Every entry in this file is a machine-learned estimate of what the listed functional would return, not a calculated or measured result. Some random noise has been added.

With ML-estimated DFT (r2SCAN), the relaxed work of adhesion for Rh (111) on Ta-terminated TaN (0001) (tungsten carbide structure) with H at an areal density of 7.7 nm^-2 between them (remark: not checked against measurements) is 3.9 J/m².
The predicted pairwise binding energy for the Ru-on-Mo substitution and W on the Mo sublattice on neighbouring sites in 1L-MoS2 (remark: all defects neutral), using ML-estimated hybrid DFT (HSE06), is 0.7 eV.
Applied to Sb on S's site next to interstitial Nb in 2H-MoS2 (P63/mmc), ML-estimated hybrid DFT (HSE06) gives the binding energy for neutral defects (energy cost of separating the pair) as 1.0 eV.
Note on the Te_Si substitutional defect at the interface between Li and SiGe (110) (remark: an idealized interface): segregation energy (minimum dopant energy over interface sites minus its energy within the semiconductor) with ML-estimated DFT (r2SCAN) is about -2.73 eV.
For the V(Si)–Zn(Ge) center in zinc-blende Si0.5Ge0.5 (F-43m, alloy with ordered site occupancy), we find the ML-estimated hybrid DFT (HSE06) association energy (neutral defects, positive if bound) to be about 1.5 eV.
If you need the association energy for neutral defects (isolated defects minus complex) for the Sc_{Cu}–Ti_{Cu} complex in cuprite (copper(I) oxide), ML-estimated hybrid DFT (HSE06) gives about 0.4 eV.
We report the ML-estimated hybrid DFT (HSE06) E$_{bind}$ for neutral defects (positive means attraction) for the $\mathrm{Hf_{Si}}$–$\mathrm{Nb_{i}}$ center in zinc-blende SiGe (ordered alloy structure) as 1.10 eV.
According to ML-estimated DFT (r2SCAN), the interfacial segregation energy for an interstitial F atom located at the Si (110)/Gd3Si5 (AlB2 type with ordered vacancies) boundary (remark: an idealized interface) equals -3.1 eV.
